Estimates for ideal, clean interfaces

cubic ScPd₃ (100) on top of trigonal ZrSe₂ (0001) by ML-r²SCAN+rVV10 (remark: this method failed a lab check: work of separation) → work of separation 1.55 J m-2
orthorhombic NiSi (111) on top of cubic Ni (110) by ML-r²SCAN+rVV10 → work of separation 4.75 J m-2